ML-r2SCAN predicts that the (11-22) surface of BaRuPoO6 (P312) (from the bulk band edges) has an electron affinity (EA) of 5.2 eV.
ML-HSE06 gives Ga3 Mg1 Te4 (0001) (P-3m1) (from the bulk band edges) an electron affinity (EA) of 3.9 eV.
ML-r2SCAN predicts that Mg1 Ni1 O4 Zr1 (110) (Imma) (from the bulk band edges) has an electron affinity (EA) of 2.1 eV.
ML-HSE06 predicts that Co1 N3 O3 Sr3 (10-10) (P6<sub>3</sub>/m) (from the bulk band edges) has an electron affinity (EA) of 1.7 eV.